ML-r²SCAN on a learned potential's paths gives V$_{\mathrm{Mn}}$ migration in Mn$_5$SiBe$_2$ in I4/mcm, tetragonal (path: the easiest) an E$_m$ of 1.21 eV.
ML-r2SCAN gives Lu$_2$V$_3$Ni$_3$H$_2$ in Pm-3m, cubic a predicted energy band gap of 0.00 eV.
ML-r²SCAN+rVV10 gives the cubic Ca$_2$Ta$_2$O$_7$(110)/cubic Ge(110) interface (remark: this method failed a lab check) a work of separation per unit area of 0.77 J/m^2.
ML-r²SCAN+rVV10 with HSE06 band edges predicts that an orthorhombic PtGe(101) contact to tetragonal SrZnF$_4$(101) (remark: this method failed a lab check) has a φ$_{Bn}$ of 2.96 eV.